Estimates for ideal, clean interfaces

| Compound | Functional | Remark | Interface separation energy [J/m2] |
|---|---|---|---|
| hexagonal Hf(0001) grown on orthorhombic CaSnO<sub>3</sub>(010) | surrogate r2SCAN+rVV10 | this method failed a lab check: work of separation | 4.66 |
| hexagonal WN(10-10) grown on orthorhombic KO(110) | surrogate r2SCAN+rVV10 | this method failed a lab check: work of separation | 0.67 |